These calculated values have been blurred a little, so none is exact.

The max. E_TS over solute jumps that approximate HSE06 assigns to Si migration by the vacancy mechanism in ZnSe (F-43m, zinc-blende, on Zn's site, paired with a vacancy of Zn, charge 0) is 2.1 eV.
For reference, the approximate HSE06 max. E_TS over solute jumps for V_Ga-mediated Y_Ga diffusion in β-gallium(III) oxide (q=-3) (remark: r2SCAN's barrier changed by +0.34 eV from the smaller supercell to the larger, so it may not be converged in the cell's size; In r2SCAN a form with the empty site further from the guest, or the host further rearranged, lies up to 0.2 eV below the lowest compact form) is about 1.26 eV.
Next is V_Si-mediated N_Si diffusion in 3C-silicon carbide (q=-1, unpaired electrons: 2), where approximate HSE06 puts the max. E_TS over solute jumps at 5.8 eV.
For V_O-mediated C_O diffusion in anatase titania (q=0), the approximate HSE06 max. E_TS over solute jumps is about 1.62 eV.
Modelling V_O-mediated N_O diffusion in monoclinic hafnia (q=+1) with approximate HSE06, one finds that the max. E_TS over solute jumps is about 2.16 eV.
Based on approximate HSE06, the max. E_TS over solute jumps for V_O-mediated F_O diffusion in bixbyite indium(III) oxide (q=+3) (remark: The guest and the vacancy have formal charges of one sign, so they may repel, and be kept together only by the definition) is estimated at about 1.05 eV.
Checked the approximate HSE06 max. E_TS over solute jumps for N migration by the vacancy mechanism in MoS2 (P63/mmc, bulk 2H, on S's site, paired with a vacancy of S, charge +1) (remark: In r2SCAN, at the highest saddle, a mostly empty level lies below the host's valence edge, so the defect may not quite hold this charge there) and got about 3.19 eV.
Using approximate r2SCAN, we find that the max. E_TS over solute jumps for V_O-mediated Cl_O diffusion in wurtzite beryllia (q=+1) (remark: At the highest saddle the closed shell isn't the lowest electronic state) is 5.18 eV.
Approximate r2SCAN predicts the max. E_TS over solute jumps for V_O-mediated C_O diffusion in α-quartz germania (q=-2) to be about 2.86 eV.
Question: For V_Ca-mediated Sc_Ca diffusion in fluorite-type calcium fluoride (q=-1), what is the max. E_TS over solute jumps in approximate r2SCAN? Answer: 2.19 eV.
Question: For V_Zn-mediated Ca_Zn diffusion in ZnO (zinc(II) oxide) (q=-2), what is the max. E_TS over solute jumps in approximate r2SCAN? Answer: 0.4 eV.
For a system consisting of Mg migration by the vacancy mechanism in Al2O3 (C2/m, θ-phase, on Al's site, paired with a vacancy of Al, charge -4), the approximate r2SCAN max. E_TS over solute jumps is 2.79 eV.
Approximate HSE06 max. E_TS over solute jumps for V_Ti-mediated Ge_Ti diffusion in rutile titania (q=-4): about 1.8 eV.
For reference, the approximate r2SCAN max. E_TS over solute jumps for V_O-mediated Cl_O diffusion in wurtzite beryllia (q=+1) (remark: At the highest saddle the closed shell isn't the lowest electronic state) is about 4.95 eV.
For V_La-mediated Ge_La diffusion in hexagonal lanthana (q=-2) (remark: The lowest form's or the saddle's largest moves, in the smaller cell and then in HSE06, add up to over 0.8 Å, so HSE06's value is less sure), the approximate r2SCAN max. E_TS over solute jumps is 2.42 eV.
